# A fitted model's guesses for real and hypothetical materials

With ML-r2SCAN meta-GGA, we obtain for Y<sub>2</sub>RuZn<sub>3</sub> (R-3m) a modulus of rigidity of 43 GPa.
With ML-r2SCAN meta-GGA, we obtain for Ca2SiO4 (C2) a modulus of rigidity of 45 GPa.
With ML-r²SCAN+D4, we obtain for K<sub>4</sub>S (R-3m) a modulus of rigidity of 3.6 GPa.
Calculations on Sr<sub>2</sub>NiSnSbPd (P1) with ML-r²SCAN+rVV10 yield a modulus of rigidity of 28 GPa.